Learned estimates of DFT results for possibly hypothetical materials (not first-principles results).

Compound & Symmetry & Case & Method & Remark & Result \\
\hline
bilayer BiSbTe3 & - & - & ML-r²SCAN+rVV10 & this method failed a lab check & separation energy per unit area 0.31 J/m2 \\
V3Te & P4/nmm & - & ML-r2SCAN meta-GGA & - & incompressibility 53 GPa \\
C$_{14}$H$_{17}$N$_3$O$_3$ & #2 & neutral O-site vacancy (VO), O-rich & ML-r²SCAN+rVV10 & - & defect formation energy 2.1 eV \\
InGa3Te4 & P2/m & Ga and Te on each other's sites, charge: 0 & ML-r²SCAN+rVV10 & - & formation energy of a pair of neighbouring anti-site defects 2.3 eV \\
La$_3$YB$_4$O$_{12}$ & #15 & at 300 K & ML-r2SCAN meta-GGA & - & phonon thermal conductivity of the isotopically pure crystal 2.1 W/m·K \\
K$_{0.5}$Na$_{0.5}$SbO$_3$/PbTiO$_3$ heterojunction (substrate: KTa$_{0.75}$Nb$_{0.25}$O$_3$(001)) & - & - & an ML model of a dielectric-dependent hybrid+SOC & this method failed a lab check & CBM of PbTiO$_3$ relative to K$_{0.5}$Na$_{0.5}$SbO$_3$ 2.0 eV \\
GdTc$_2$GaC & #63 & (112) face & an ML model of the study of adsorption in HSE06+D4 (starting from r²SCAN's structures) & - & H$_2$O adsorption energy (HSE06+D4) -1.0 eV \\
Be$_3$Ta–a-SiO$_2$ interface & - & - & ML-r2SCAN meta-GGA & a learned potential made the glass; this method failed a lab check & metal gate effective work function 3.9 eV \\
BeCN$_2$ & #36 & interstitial Pd atom (Pd$_{\mathrm{i}}$) & an ML model of the study of a defect (r²SCAN+rVV10, against HSE06's band edges) & further charges may be stable & defect formation enthalpy at mid-gap E$_F$ under the growth conditions most favourable to the defect 5.1 eV \\
Ga5MoAg2 & P-4m2 & - & ML-r2SCAN meta-GGA & - & shear modulus 45 GPa \\
BaLa$_4$Re$_3$Ge$_9$ & #65 & - & ML-DFT (PBEsol) & - & estimated band gap E$_g$ 0.0 eV \\
BeCl2 & Ibam & Al on Be's site & ML-r²SCAN+rVV10 with HSE06 band edges & further charges may be stable & transition level ε(+/0) measured from the VBM 4.9 eV \\
Pd5Sn4As & Cmmm & - & ML-r2SCAN meta-GGA & - & formation enthalpy -0.4 eV per atom \\
InTeCl & #58 & Te-on-In antisite defect (TeIn) & ML-HSE06 hybrid DFT & further charges may be stable & transition level ε(0/-) measured from the VBM 1.6 eV \\
crystalline Ti$_3$MoC$_4$–a-ZrO$_2$ interface, with 4.5 interfacial O atoms per nm² & - & - & ML-r2SCAN meta-GGA & a learned potential made the glass; this method failed a lab check & metal gate effective work function 3.8 eV \\
Ca$_5$GeP$_2$ & #62 & (010) face, from the bulk band edges & ML-HSE06 hybrid DFT & - & ionisation energy 3.3 eV \\
non-crystalline Si$_{0.78}$Y$_{0.15}$Ga$_{0.07}$O$_{1.42}$N$_{0.31}$ & - & - & ML-r²SCAN+rVV10 & a learned potential made the glass & Young's modulus (Y) 97 GPa \\
HfZn$_{16}$Ge$_{15}$As$_8$P$_{24}$ & #1 & (11$\bar{2}$) face & ML-r2SCAN meta-GGA & - & γ$_{surf}$ 0.9 J/m2 \\
ZrPtZn$_{11}$ & #12 & - & ML-r2SCAN meta-GGA & - & incompressibility 118 GPa \\
film of cubic TaC(100) on α2-Ti$_3$Al(0001) & - & - & ML-r²SCAN+rVV10 & this method failed a lab check & work of separation per unit area 3.7 J/m2 \\
KTlSe$_3$ & #1 & - & ML-r²SCAN+rVV10 & - & electron effective mass 0.5 m_0 \\
C$_{12}$H$_{12}$CuAs$_4$O$_4$ & #15 & - & ML-r²SCAN+rVV10 & - & electron effective mass 16 m_0 \\
Ca3Pd8Ag & R3m & - & ML-r2SCAN meta-GGA & - & formation enthalpy -0.5 eV per atom \\
IrW on amorphous Al2O3 & - & - & ML-r2SCAN meta-GGA & a learned potential made the glass; this method failed a lab check & metal gate effective work function 4.5 eV \\
Fm-3m Au(100) on I4mm Pb2ZrSnO6(110) [perovskite (100)] & - & - & ML-r²SCAN+rVV10 & this method failed a lab check & work of separation per unit area 1.1 J/m2 \\
Y$_4$PBr$_5$ & #12 & - & ML-r2SCAN meta-GGA & - & shear modulus 19 GPa \\
non-crystalline HfO$_2$-SiO$_2$-TiO$_2$-ZrO$_2$ (16 mol% SiO$_2$, 10 mol% TiO$_2$ and 5 mol% ZrO$_2$, balance HfO$_2$) & - & - & ML-r²SCAN+rVV10 & a learned potential made the glass & Young's modulus (Y) 130 GPa \\
Bi8SiF6 & P422 & - & ML-HSE06 hybrid DFT & - & estimated band gap E$_g$ 0.9 eV \\
Hf$_9$Cu$_2$Ni$_4$C$_{12}$ & #2 & - & ML-r2SCAN meta-GGA & - & room-temperature resistivity 50 μΩ·cm \\
AgInS$_2$ & #166 & C substitutional on S (CS) & ML-r²SCAN with HSE06 band edges & further charges may be stable & transition level ε(0/-) measured from the VBM 0.5 eV \\
Li$_4$CaP$_2$ & #166 & - & ML-r2SCAN meta-GGA & - & electronic contribution to the dielectric constant from r2SCAN 6.7 \\
K$_2$AuAsS$_4$ & #11 & - & ML-HSE06 hybrid DFT & - & electronic dielectric constant 4.3 \\